A fitted model's guesses for possibly hypothetical materials.

ML-DFT (r2SCAN) run on Ni14AlSi (P4/mmm) finished: rms Fermi velocity = 2.52 ×10⁵ m/s
ML-DFT (r2SCAN) run on BaRhZn11 (C2/m) finished: rms Fermi velocity = 5.68 ×10⁵ m/s
ML-DFT (r2SCAN) run on ZrS (P-6m2) finished: rms Fermi velocity = 3.13 ×10⁵ m/s
ML-DFT (r2SCAN) run on NbSr5 (C2/m) finished: rms Fermi velocity = 2.72 ×10⁵ m/s
ML-DFT (r2SCAN) run on CaLa2Cu (P4/mmm) finished: rms Fermi velocity = 3.49 ×10⁵ m/s
ML-DFT (r2SCAN) run on U2Ni4InP3 (P-4m2) finished: rms Fermi velocity = 2.29 ×10⁵ m/s
ML-DFT (r2SCAN) run on Ba8Au2Mg (Cm) finished: rms Fermi velocity = 1.86 ×10⁵ m/s
ML-DFT (r2SCAN) run on HfIrGa (P-62m) finished: rms Fermi velocity = 3.81 ×10⁵ m/s
ML-DFT (r2SCAN) run on MnAl3In6Cu4Rh2 (Pm) finished: rms Fermi velocity = 5.53 ×10⁵ m/s
ML-DFT (r2SCAN) run on Y3Co2Al (P4/mmm) finished: rms Fermi velocity = 4.80 ×10⁵ m/s
ML-DFT (r2SCAN) run on Y2CuAuAs2 (P3m1) finished: rms Fermi velocity = 3.83 ×10⁵ m/s
ML-DFT (r2SCAN) run on MgRh2B (Pmma) finished: rms Fermi velocity = 6.51 ×10⁵ m/s